Machine-learning estimates, not calculations

{"compound": "CrB-type TaB(111)/anti-ThCr2Si2-type Gd2BiO2(101)", "method": "ML-predicted r2SCAN+rVV10", "work of separation [J/m²]": 2}
{"compound": "C15 ZrW2(100)/tetragonal Ga2AsP(112) [zincblende (110)]", "method": "ML-predicted r2SCAN+rVV10", "remark": "this method failed a lab check: work of separation", "work of separation [J/m²]": 3.4}
{"compound": "P213 PtAl(100) on I4/mmm Hf3Te2(001)", "method": "ML-predicted r2SCAN+rVV10", "work of separation [J/m²]": 0.7}
{"compound": "cubic NdSe(100)/hexagonal NbAu2(11-20)", "method": "ML-predicted r2SCAN+rVV10", "work of separation [J/m²]": 2.1}
{"compound": "TiSi2(010) (Fddd)/CsCl-type YbPd(111)", "method": "ML-predicted r2SCAN+rVV10", "work of separation [J/m²]": 3.1}
{"compound": "D03 LaMg3(100)/bcc Nb(110)", "method": "ML-predicted r2SCAN+rVV10", "work of separation [J/m²]": 2.3}
{"compound": "Fm-3m CdF2(111) on C2/c Y2GeO5(20-1)", "method": "ML-predicted r2SCAN+rVV10", "work of separation [J/m²]": 1.5}
{"compound": "tetragonal Zr3Te(101)/antifluorite Li2O(111)", "method": "ML-predicted r2SCAN+rVV10", "remark": "this method failed a lab check: work of separation", "work of separation [J/m²]": 0.9}
{"compound": "Pm-3m ScF3(110) on Fdd2 Ba3P4(010)", "method": "ML-predicted r2SCAN+rVV10", "work of separation [J/m²]": 0.9}
{"compound": "orthorhombic CoGe2(110)/fcc Al(110)", "method": "ML-predicted r2SCAN+rVV10", "work of separation [J/m²]": 2.9}
{"compound": "orthorhombic Nb3B4(101)/orthorhombic Ba2ZnAs2(110)", "method": "ML-predicted r2SCAN+rVV10", "remark": "this method failed a lab check: work of separation", "work of separation [J/m²]": 1.9}
{"compound": "orthorhombic Y4C5(010)/tetragonal Ti5Te4(100)", "method": "ML-predicted r2SCAN+rVV10", "work of separation [J/m²]": 1.3}
{"compound": "rhombohedral CdCl2(0001)/rhombohedral Bi2Te3(0001)", "method": "ML-predicted r2SCAN+rVV10", "work of separation [J/m²]": 0.2}
{"compound": "monoclinic Pd7Se2(100)/monoclinic Ta2O5(100)", "method": "ML-predicted r2SCAN+rVV10", "remark": "this method failed a lab check: work of separation", "work of separation [J/m²]": 0.8}
{"compound": "cubic MgAu(110)/rutile RuO2(101)", "method": "ML-predicted r2SCAN+rVV10", "work of separation [J/m²]": 2.2}
{"compound": "cubic CoSi2(111)/rhombohedral AgInO2(01-12)", "method": "ML-predicted r2SCAN+rVV10", "remark": "this method failed a lab check: work of separation", "work of separation [J/m²]": 1.8}